{"compound": "ordered TiNb₄Sn₀.₅Ge₃.₅", "space_group": "#11", "method": "ML-r²SCAN", "remark": "without LO-TO splitting", "highest optical phonon frequency at Γ [cm^-1]": 329}
{"compound": "BiSe₂S₇", "space_group": "#11", "method": "ML-r²SCAN+rVV10", "formation enthalpy [eV atom⁻¹]": 0.0}
{"compound": "fcc Pt (111)/orthorhombic SiS₂ (010)", "method": "ML-r²SCAN+rVV10 with HSE06 band edges", "remark": "this method failed a lab check", "n-type SBH [eV]": 1.9}
{"compound": "hexagonal Ta₂AlC (0001)/hexagonal CuAlO₂ (101̄0)", "method": "ML-r²SCAN+rVV10 with HSE06 band edges", "remark": "this method failed a lab check", "n-type SBH [eV]": 1.6}
{"compound": "Er₂CTe", "space_group": "#166", "method": "ML-HSE06", "remark": "4f levels left out", "predicted E_g [eV]": 0.0}
{"compound": "β-In₀.₂₅Al₀.₇₅GaO₃/β-In₀.₅Al₁.₅O₃ heterostructure, strained to β-Ga₂O₃ (001)", "method": "an ML model of a dielectric-dependent hybrid + SOC", "remark": "this method failed a lab check", "barrier height for holes going from β-Al₀.₇₅In₀.₂₅GaO₃ to β-Al₁.₅In₀.₅O₃ [eV]": 0.2}
{"compound": "LaSn₂F₇", "space_group": "#156", "method": "ML-HSE06", "optical dielectric constant": 3.0}
{"compound": "amorphous N60Sc25Sr15 oxide", "method": "ML-r²SCAN+rVV10", "remark": "a learned potential made the glass", "density [g/cm^3]": 3.7}
{"compound": "Ir2ZnAs", "space_group": "Pmn21", "system": "(102) surface", "method": "ML-RPBE", "E_ads of OH (RPBE) [eV]": 0.2}
{"compound": "Ca2Sb2O7", "space_group": "Cmc21", "method": "ML-r²SCAN", "low-frequency dielectric constant": 15}
{"compound": "GdAt₃(101̄1) surface", "space_group": "#148", "method": "ML-r²SCAN", "surface energy [J m-2]": 0.1}
{"compound": "orthorhombic NiSi (001)/rhombohedral GeTe (112̄0)", "method": "ML-r²SCAN+rVV10 with HSE06 band edges", "remark": "this method failed a lab check", "n-type SBH [eV]": 0.6}
{"compound": "amorphous B73Se20Hf7 oxynitride with 20% N", "method": "ML-r²SCAN", "remark": "a learned potential made the glass", "static relative permittivity ε_r": 5.8}
{"compound": "Pb₀.₅Ca₀.₅SnO₃/SrSn₀.₂₅Zr₀.₇₅O₃ heterostructure, strained to NaNbO₃ (001)", "method": "an ML model of a dielectric-dependent hybrid + SOC", "remark": "this method failed a lab check", "barrier height for electrons going from Ca₀.₅Pb₀.₅SnO₃ to SrZr₀.₇₅Sn₀.₂₅O₃ [eV]": 1.5}
{"compound": "Ca3V2O8", "space_group": "R-3m", "method": "ML-r²SCAN+rVV10", "formation enthalpy [eV atom⁻¹]": -3.1}
{"compound": "non-crystalline (SiO₂)₀.₇₅₈(Al₂O₃)₀.₁₆₈(Sc₂O₃)₀.₀₇₅", "method": "an ML model of a learned potential", "density [g/cm^3]": 2.5}
{"compound": "K2HgTiO4", "space_group": "I-4", "system": "(101) surface", "method": "ML-r²SCAN", "surface energy [J m-2]": 0.4}
{"compound": "orthorhombic K₂Se₃ (010)/trigonal La₂O₃ (0001) junction, coincidence cell 2", "method": "ML-r²SCAN+rVV10 with HSE06 band edges", "barrier height for holes going from K₂Se₃ to La₂O₃ [eV]": 1.3}
{"compound": "CdK₄Cl₆", "space_group": "#167", "method": "ML-r²SCAN+rVV10", "G-modulus [GPa]": 11}
{"compound": "Cd5TeSe4", "space_group": "I-4m2", "method": "ML-r²SCAN", "predicted E_g [eV]": 0.8}
{"compound": "BaO (110) with a Ru (0001) overlayer", "method": "ML-r²SCAN+rVV10", "remark": "this method failed a lab check", "interfacial work of separation [J m-2]": 1.3}
{"compound": "SrCdBi₂S₄Br₂", "space_group": "#12", "method": "ML-r²SCAN", "valence-band hole effective mass [m_e]": 1.3}
{"compound": "Ge₃PtS₆(131) surface", "space_group": "#36", "method": "ML-r²SCAN+rVV10", "surface energy [J m-2]": 0.4}
{"compound": "R-3c GaF3(10-14) on Ia-3 La2O3(110)", "method": "ML-r²SCAN+rVV10 with HSE06 band edges", "barrier height for holes going from GaF₃ to La₂O₃ [eV]": -3.9}